Calculated results with some random noise added

Within approximate DFT-HSE06, interstitial O adjacent to Zr incorporated on the Hf sublattice in baddeleyite-type hafnium(IV) oxide is found to have a binding energy Eb (energy released on pairing) for (Zr_Hf-O_i)[2-] from Zr_Hf[0] + O_i[2-] of 0.38 eV.
Mg migration by the interstitial mechanism in La2O3 in P-3m1 (hexagonal, charge +2) was studied in approximate DFT-r2SCAN (remark: The lowest form's or the saddle's largest moves, in the smaller cell and then in HSE06, add up to over 0.8 Å, so HSE06's value is less sure), where its migration barrier in the (0 0 1) plane equals 0.57 eV.
Within approximate DFT-r2SCAN, He migration by the interstitial mechanism in SiO2 in P3221 (α-quartz, charge 0) is found to have a barrier to migration in the [0 0 1] direction of 0.25 eV.
Within approximate DFT-HSE06, a vacant Al site adjacent to Y incorporated on the Al sublattice in aluminium nitride (remark: Y_Al–v_Al(+1) can rearrange into a lower defect; Y_Al–v_Al can rearrange into a lower defect; the host may rearrange around Y_Al–v_Al(+1)) is found to have a charge-state transition level (1+/0) under the CBM of 4.93 eV.
Within approximate DFT-HSE06, C on O's site next to N on O's site in alpha-Al2O3 in R-3c (remark: C_O–N_O(+5) may not be converged; C_O(+6) may not be converged; N_O(+4) may not be converged) is found to have a binding energy Eb (energy released on pairing) for Fermi level at the valence band maximum of -1.07 eV.
Within approximate DFT-HSE06, Si incorporated on the As sublattice adjacent to N incorporated on the As sublattice in gallium monoarsenide is found to have a binding energy Eb (energy released on pairing) for (N_As-Si_As)[1-] from N_As[0] + Si_As[1-] of -0.04 eV.
Within approximate DFT-HSE06, Si on Hf's site next to a vacancy of Hf in HfSiO4 in I41/amd (remark: the host may rearrange around Si_Hf–v_Hf(+1); the host may rearrange around v_Hf(+1)) is found to have a binding energy Eb (energy released on pairing) for (Si_Hf-Va_Hf)[1+] from Si_Hf[0] + Va_Hf[1+] of 2.21 eV.
Ta on Hf's site next to a vacancy of Hf in HfZrO4 in Pc (an ordered alloy) was studied in approximate DFT-HSE06 (remark: Ta_Hf–v_Hf(-4) may not be converged; v_Hf can rearrange into a lower defect), where its binding energy Eb (energy released on pairing) for (Ta_Hf-Va_Hf)[4-] from Ta_Hf[0] + Va_Hf[4-] equals 0.03 eV.
O on C's site next to S on C's site in C in Fd-3m was studied in approximate DFT-HSE06 (remark: O_C–S_C(0) has rearranged away from the named sites), where its binding energy Eb (energy released on pairing) for neutral defects equals 6.03 eV.
Within approximate DFT-HSE06, interstitial As (As_i) diffusion in bulk 2H-tungsten(IV) sulfide in P6_3/mmc (singly positive, unpaired electrons: 2) (remark: r2SCAN's barrier changed by -0.22 eV from the smaller supercell to the larger, so it may not be converged in the cell's size) is found to have a migration barrier in the (0 0 1) plane of 0.19 eV.
Within approximate DFT-HSE06, Mg incorporated on the Ga sublattice adjacent to In incorporated on the Ga sublattice in β-gallium sesquioxide is found to have a binding energy Eb (energy released on pairing) for (In_Ga-Mg_Ga)[1+] from In_Ga[0] + Mg_Ga[1+] of -0.04 eV.
Within approximate DFT-HSE06, P on C's site next to P on Si's site in 4H-SiC in P63mc is found to have a binding energy Eb (energy released on pairing) for (P_C-P_Si)[2+] from P_C[1+] + P_Si[1+] of -1.01 eV.